Estimates for ideal, clean interfaces

orthorhombic NiSi (001) on trigonal NiTe2 (0001) by ML-predicted r2SCAN+rVV10 -> ideal work of separation (W_sep) 1.22 J/m^2
P-43m Cu3NbSe4(110) on R-3m KNdTe2(10-14) by ML-predicted r2SCAN+rVV10 -> ideal work of separation (W_sep) 0.64 J/m^2
hexagonal NbN (10-10) on γ-Ni (100) by ML-predicted r2SCAN+rVV10 -> ideal work of separation (W_sep) 3.34 J/m^2
P-3m1 MgAl2C2(0001) on I41/amd CaCrO4(101) by ML-predicted r2SCAN+rVV10 -> ideal work of separation (W_sep) 1.2 J/m^2
orthorhombic BaI2 (100) on anti-K2NiF4-type Ca4Bi2O (001) by ML-predicted r2SCAN+rVV10 -> ideal work of separation (W_sep) 0.36 J/m^2
Pm-3m YZn(110) on Cmcm FeAl6(111) by ML-predicted r2SCAN+rVV10 -> ideal work of separation (W_sep) 2.41 J/m^2
tetragonal MoSi2 (001) on tetragonal Ni3P (110) by ML-predicted r2SCAN+rVV10 -> ideal work of separation (W_sep) 3.14 J/m^2
Pm-3m HfIr3(111) on Fd-3m YNi2(111) by ML-predicted r2SCAN+rVV10 -> ideal work of separation (W_sep) 4.05 J/m^2